SnKCsO₃ (No. 62) | ML-r2SCAN meta-GGA | shear modulus: 18.7 GPa
Sr2Sc2O5 (Ima2), at 300 K | ML-r2SCAN meta-GGA | isotopically pure lattice thermal conductivity: 3.10 W/(m K)
amorphous Si₀.₆₃Y₀.₃Al₀.₀₇O₁.₀₂₄N₀.₅₂₇ | ML-r2SCAN+rVV10 (remark: a learned potential made the glass) | density: 3.59 g/cm³
GaCoNd₃Se₇ (No. 173) | ML-r2SCAN meta-GGA | electron effective mass: 8.0 electron masses
amorphous As76Ta24 oxide | ML-HSE06 hybrid DFT (remark: a learned potential made the glass) | predicted gap with tail states: 4.46 eV
Ni(111) on BN(0001) (layered boron nitride structure) | ML-r2SCAN+rVV10 with HSE06 band edges | electron barrier: 3.14 eV
CuTiSr₂CsTe₂Se₃ (No. 15) | ML-HSE06 hybrid DFT | predicted band gap: 1.50 eV
Sr₃OS₂ (No. 164) | ML-HSE06 hybrid DFT | predicted band gap: 3.71 eV
(102)-oriented WIn₃BaO₆ surface (No. 38) | ML-r2SCAN meta-GGA | surface energy: 0.54 J/m²
Mg₆Ba₂Si₃ (No. 189) | ML-r2SCAN meta-GGA | bulk modulus: 41.6 GPa
Ce(111) on SiC(110) (zinc blende structure) | ML-r2SCAN+rVV10 (remark: this method failed a lab check) | work of separation: 3.38 J/m²
β-Ga₂O₃/β-(InₓGa₁₋ₓ)₂O₃ (x = 0.25) heterojunction grown on β-AlIn₀.₂₅Ga₀.₇₅O₃(001) | an ML model of a dielectric-dependent hybrid + spin-orbit coupling (remark: this method failed a lab check) | electron barrier from the first layer into the second: -0.36 eV
C₄H₄O₄N₂ (No. 14) | ML-r2SCAN meta-GGA | electronic permittivity: 2.91
K9CaAg6WO16 (P-1) | ML-r2SCAN meta-GGA | electronic permittivity by r2SCAN: 5.03
AgAl3Sb2Te2 (P-4m2), Te on Al's site | ML-r2SCAN+rVV10 with HSE06 band edges (remark: further charges may be stable) | transition level above valence band (+1/0): 0.44 eV
cubic potassium zinc fluoride (110) deposited on hexagonal chromium antimonide (10-10) | ML-r2SCAN+rVV10 (remark: this method failed a lab check) | work of separation: 0.85 J/m²
Sm(NH₂SO₃)₃·2H₂O (No. 2) | ML-r2SCAN+rVV10 | formation energy: -1.24 eV per atom
(151)-oriented GaAu₄Pt₂ surface (No. 65) | ML-r2SCAN meta-GGA | work function: 5.11 eV
Mg₃Cu₂S₄ (No. 137), sulfur on the magnesium site (S(Mg)) | ML-r2SCAN with HSE06 band edges (remark: further charges may be stable) | transition level above valence band (0/-1): 0.98 eV
BErO₃/4H-SiC | ML-r2SCAN with hybrid band edges (remark: a learned potential made the glass; this method failed a lab check; 4f levels left out) | electron barrier: 1.40 eV
TlCu₄Si₂S₇ (No. 9) | ML-HSE06 hybrid DFT | predicted band gap: 0.07 eV
Zr₂CaTeO₈ (No. 65), aluminum at the zirconium position (Al(Zr)) | ML-r2SCAN with HSE06 band edges (remark: further charges may be stable) | transition level above valence band (0/-1): 1.47 eV
W₂LaLiO₈ (No. 2) | ML-r2SCAN meta-GGA | mean linear thermal expansion at 300 K: 11.2 ppm/K
Ti3CoPd2 (P4/mmm) | ML-DFT (PBEsol) | bulk modulus: 172 GPa